Surrogate-model predictions for materials that may not exist (not first-principles results)

Within ML-r2SCAN+rVV10 shifted to the HSE06 gap, monoclinic Ga2Ca2Se3S4 in Cc is found to have a refractive index at 589 nm (along c) of 2.61. W2Mo3Ga in P4/mmm was studied in ML-r²SCAN, where its states at Fermi level with spin-orbit coupling equals 0.524 per eV per atom.